Machine-learning estimates, not calculations

ML-estimated r²SCAN+rVV10 gives a hexagonal Sm(0001)/cubic SnF3(100) junction (remark: this method failed a lab check: work of separation) a work of separation of 3.63 J/m^2.

ML-estimated r²SCAN+rVV10 predicts that a cubic Na2Se(111)/cubic ZnGa2O4(100) junction has a work of separation of 0.93 J/m^2.